Approximate values from a learned model (not first-principles results).

Crystal, Symmetry, Case, Method, Remark, Result
Ta(111)–1L-BiOCl interface, -, -, ML-r2SCAN+rVV10, -, unrelaxed W_sep 0.93 J/m2
Sr2Li6SiSn3S12, I-42m, (110) surface, ML-RPBE, -, adsorption energy of atomic hydrogen at the GGA-RPBE level 0.26 eV
amorphous Ga58Sb4Se38, -, -, ML-r2SCAN+rVV10, a learned potential made the glass, E_form -0.34 eV atom⁻¹
amorphous Al0.72Mg0.28O1.023N0.225, -, -, ML-r2SCAN+rVV10, a learned potential made the glass, mass per unit volume 3.02 g/cm³
amorphous Sc0.5Zr0.5O1.27N0.32 on Si, -, -, ML-r2SCAN with hybrid band edges, a learned potential made the glass; this method failed a lab check, conduction-band edge of Sc0.5Zr0.5O1.27N0.32 above that of Si 1.01 eV
rhombohedral Sc3ZnC, R-3c, -, ML-r2SCAN meta-GGA, -, room-temperature resistivity 107 micro-ohm cm
monoclinic CaTe2O5, P2_1/c, substitutional As impurity at the O site (AsO), ML-r2SCAN with HSE06 band edges, further charges may be stable, (0/-) level relative to the valence band maximum 2.64 eV
rhombohedral Pt2NiIrNb4, R-3m, "neutral Ni vacancy defect (VNi), Ni-rich", ML-r2SCAN meta-GGA, -, ΔE_f 1.59 eV
amorphous As22Ge9Se47S22, -, -, ML-r2SCAN+D3, a learned potential made the glass, predicted bandgap without tail states 1.89 eV
monoclinic KMg21W7CN29, C2/m, -, ML-r2SCAN meta-GGA, without LO-TO splitting, top zone-centre optical mode 1118 cm^-1
tetragonal MnIr(112)/orthorhombic CaTiO3(001) junction, -, -, ML-r2SCAN+rVV10, this method failed a lab check, separation work 1.78 J/m2
rhombohedral Ag2Cr3SbS8, R-3m, -, ML-r2SCAN meta-GGA, without LO-TO splitting, top zone-centre optical mode 371 cm^-1
rhombohedral bismuth, R-3m, aluminum dissolved at low concentration, ML-r2SCAN+rVV10, -, E_sol relative to the pure solute element 0.83 eV
monoclinic AlCr6Rh3O24, P2_1, -, ML-r2SCAN meta-GGA, -, average linear thermal expansivity at room temperature 8.9 ppm/°C
tetragonal ordered Mg0.5Zn0.5Te, P-4m2, "substitutional N impurity at the Te site (NTe), under the most favorable growth conditions for the defect", ML-r2SCAN+rVV10 with HSE06 band edges, further charges may be stable, formation energy with the Fermi level at midgap 1.48 eV
Ti, P63/mmc, dilute Nb solute, ML-r2SCAN meta-GGA, -, E_sol relative to the pure solute element 0.39 eV
AuIn2(111)–1L-WSSe (S side down) interface, -, -, ML-r2SCAN+rVV10, -, unrelaxed W_sep 0.42 J/m2
monoclinic calcium pentafluoroaluminate, C2/c, substitutional Ti impurity at the Al site (TiAl), ML-r2SCAN with HSE06 band edges, further charges may be stable, (0/-) level relative to the valence band maximum 8.10 eV
orthorhombic Sr3AlSb3, Cmce, Sb-on-Al antisite (SbAl), ML-DD-RSH-CAM, further charges may be stable, (0/-) level relative to the valence band maximum 1.02 eV
triclinic RaAu2SiSe3S, P1, -, ML-r2SCAN+rVV10, -, effective hole mass 0.48 m₀
Ti2MoMn, P-4m2, "neutral Ti vacancy, Ti-rich", ML-r2SCAN meta-GGA, -, ΔE_f 2.56 eV
orthorhombic Sr2VN3, Cmce, (010)-oriented surface, ML-r2SCAN meta-GGA, -, valence band maximum below the vacuum level 2.40 eV
film of Cu(111) on PbWO4(001), -, -, ML-r2SCAN+rVV10, this method failed a lab check, ideal work of separation (W_sep) 0.65 J/m2
K2Ni(CrO4)2·4H2O, P21/c, -, ML-r2SCAN+U, -, effective hole mass 11.1 m₀